Rough figures, taken from calculations and perturbed at random

Q: What does approximate HSE give for the V_Ga-Sn_Ga associate in GaN?
A: The E_bind (Sn_Ga• + V_Ga′ -> (Sn_Ga-V_Ga)×, energy cost of separating the pair) is 0.83 eV.

Q: What does approximate HSE give for Si-site vanadium complexed with Si-site Ga in 4H-SiC?
A: The E_bind (Ga_Si′ + vanadium_Si• -> (Ga_Si-vanadium_Si)×, energy cost of separating the pair) is 1.03 eV.

Task: estimate the approximate HSE result for the Hᵢ-Ge_Si associate in low quartz (SiO₂).
Answer: E_bind (Ge_Si× + Hᵢ• -> (Ge_Si-Hᵢ)•, energy cost of separating the pair) 0.24 eV

Task: estimate the approximate HSE result for the Fᵢ-Mg_Hf associate in baddeleyite-type HfO₂ (remark: Mg_Hf–F_i(-1) can rearrange into a lower defect; Mg_Hf–F_i can rearrange into a lower defect; F_i can rearrange into a lower defect).
Answer: E_bind (Mg_Hf× + Fᵢ′ -> (Mg_Hf-Fᵢ)′, energy cost of separating the pair) 1.88 eV